Compound  Theory  Schottky barrier Φn [eV]
K(110) on top of ZrO₂(111) (baddeleyite structure)  ML-r2SCAN+rVV10 with HSE06 band edges  0.3
Ru(0001) on C(110) (diamond structure)  ML-r2SCAN+rVV10 with HSE06 band edges  4.2
K(110) on top of LiGaO₂(100) (β-NaFeO2 structure)  ML-r2SCAN+rVV10 with HSE06 band edges  0.8
Ir(111) on TiO2-ended SrTiO3(001) (cubic perovskite structure)  ML-r2SCAN+rVV10 with HSE06 band edges  0.6
CuPd(110) on ZnTiO3(0001) (ilmenite structure)  ML-r2SCAN+rVV10 with HSE06 band edges  2.3
Cd(0001) on top of Ca-terminated CaSnO₃(010) (orthorhombic perovskite structure)  ML-r2SCAN+rVV10 with HSE06 band edges  0.7
Sr(111) on top of GaN(101̄0) (wurtzite structure)  ML-r2SCAN+rVV10 with HSE06 band edges  1.1
V(110) on top of Sr-terminated SrZrO₃(101) (orthorhombic perovskite structure)  ML-r2SCAN+rVV10 with HSE06 band edges  0.8
Rh(001) on Sr-ended SrHfO3(101) (orthorhombic perovskite structure)  ML-r2SCAN+rVV10 with HSE06 band edges  2.7
W(110) on ZrO2(101) (tetragonal zirconia structure)  ML-r2SCAN+rVV10 with HSE06 band edges  1.6
Y(0001) on top of MgAl₂O₄(001) (spinel structure)  ML-r2SCAN+rVV10 with HSE06 band edges  1.9
Sn(100) on top of BaWO₄(101) (scheelite structure)  ML-r2SCAN+rVV10 with HSE06 band edges  2.8
Ir(001) on HfSiO4(100) (zircon structure)  ML-r2SCAN+rVV10 with HSE06 band edges  3.3
Ni(001) on top of LaAlO₃(112̄0) (rhombohedral perovskite structure)  ML-r2SCAN+rVV10 with HSE06 band edges  1.6
Os(0001) on LiCl(001) (rock salt structure)  ML-r2SCAN+rVV10 with HSE06 band edges  4.3
Tl(0001) on LaScO3(001) (orthorhombic perovskite structure)  ML-r2SCAN+rVV10 with HSE06 band edges  2.4